Estimates, from a fitted model

compound | ML-estimated T_m [kelvin]
SnN2H6Cl2: 490
Cd2MgBr6: 830
Mn2TaP12: 1400
LaK3Cl6: 940
CuZrLiS3: 1300
Sr0.3Zn0.7O: 1800
BaCrAl2.91Si0.09: 1300
EuGeRu: 1600
Y3Ga: 1500
ZnCs2S2: 1100
Tl2HfAs2Se6: 870
Co8In9Gd26 [No. 127]: 1200
Rh7Pb2: 1500
SnSr6O8: 2200
Au4SO4: 780
NbAl2: 2000
YMnPd5: 1700
In17Al12: 540
HgHBr: 330
Cs2Se: 920
BIr [No. 221]: 1900
Cs5NF2: 680
Tl3PS3: 640
Cs2SnP2S6: 860